Estimated by a model fitted to DFT

ML-r²SCAN+rVV10 run on TiGa3 (101)/RuIn3 (101) stack (remark: this method failed a lab check: work of separation) finished: work of separation per unit area = 2.37 J/m²
ML-r²SCAN+rVV10 run on Pt3Sn (111) in contact with Ta2O5 (110) (B-type pentoxide type) (remark: this method failed a lab check: a work of adhesion's change between two substrates) finished: interface separation energy = 1.05 J/m²